Machine-learning estimates, not calculations

{"formula": "diamond cubic Si", "sg": "Fd-3m", "case": "S in place of one Si atom next to a Mn interstitial", "xc": "estimated HSE06", "binding energy of the pair in charge state 0 [eV]": 1.5}
{"formula": "zircon, ZrSiO4", "case": "Br(i)(+1)", "xc": "ML-estimated r2SCAN", "hopping barrier for long-range diffusion [eV]": 0.32}
{"formula": "2H-MoS2", "sg": "P63/mmc", "case": "B_Mo-W_Mo pair", "xc": "estimated HSE06", "neutral-state association energy [eV]": -0.03}
{"formula": "Hf0.5Zr0.5O2 in hafnia's polar orthorhombic form, with Hf and Zr in alternate (001) planes", "case": "C at a site normally held by Hf and Cu on the Hf sublattice side by side", "xc": "estimated HSE06", "binding energy (positive if they attract) (between neutral defects) [eV]": 1.39}
{"formula": "monoclinic ZrO2", "case": "P_Zr-Se_O complex", "xc": "ML-estimated HSE06", "binding energy of the complex formed via P_Zr(+1) + Se_O(+4) → P_Zr–Se_O(+5) [eV]": 1.13}
{"formula": "zinc-blende GaAs", "case": "+2 state of the C_As-V_As pair", "xc": "surrogate HSE06", "energy barrier for diffusion (excluding formation) [eV]": 2.36}
{"formula": "4H-SiC", "sg": "P63mc", "case": "N_i interstitial beside La at a Si site", "xc": "surrogate HSE06", "energy released by the reaction La_Si(-1) + N_i(0) → La_Si–N_i(-1) [eV]": 0.42}
{"formula": "zinc-blende BAs", "case": "first-neighbour pair formed by the N_i defect and N at an interstitial site", "xc": "ML-estimated HSE06", "binding energy, neutral complex from neutral partners [eV]": 2.61}
{"formula": "rutile GeO2", "sg": "P42/mnm", "case": "nearest-neighbour pair of the As_Ge substitutional defect and interstitial C", "xc": "surrogate HSE06", "remark": "shallow levels aren't counted", "+2/+1 charge-state transition energy above the VBM [eV]": 2.21}
{"formula": "β-Ga2O3", "case": "Mo_Ga-O_i pair", "xc": "ML-predicted HSE06", "remark": "shallow levels aren't counted", "ε(+3/+2) − E_V [eV]": 1.15}
{"formula": "α-Al2O3", "case": "As_O-B_Al pair", "xc": "ML-estimated HSE06", "binding energy (positive if they attract) (As_O(+3) + B_Al(0) → As_O–B_Al(+3)) [eV]": 2.91}
{"formula": "alpha-quartz SiO2", "sg": "P3221", "case": "P_O-Na_i complex", "xc": "surrogate HSE06", "remark": "shallow levels aren't counted", "thermodynamic charge transition level (+2/+1) from the valence band [eV]": 1.65}
{"formula": "tetragonal SrTiO3", "case": "B_Sr-Co_i complex", "xc": "estimated HSE06", "energy lowering upon pairing, B_Sr(+2) + Co_i(+3) → B_Sr–Co_i(+5) [eV]": 0.9}
{"formula": "C", "sg": "Fd-3m", "case": "nearest-neighbor pair of lithium in place of one carbon atom and an aluminum atom occupying a carbon site", "xc": "estimated HSE06", "remark": "shallow levels aren't counted", "0/-1 charge-state transition energy above the VBM [eV]": 2.01}
{"formula": "crystalline InGaZnO4, with Ga and Zn ordered in rows", "case": "one Sb atom in place of a host In atom paired with Se occupying one O site at nearest-neighbour distance", "xc": "surrogate HSE06", "reaction energy gain for Sb_In(+2) + Se_O(+2) → Sb_In–Se_O(+4) [eV]": -1.32}
{"formula": "ceria (CeO2)", "case": "nearest-neighbour pair of Ga occupying one Ce site and Cl at a site normally held by O", "xc": "estimated HSE06", "remark": "shallow levels aren't counted", "ε(+4/+2) referenced to the valence band edge [eV]": 0.53}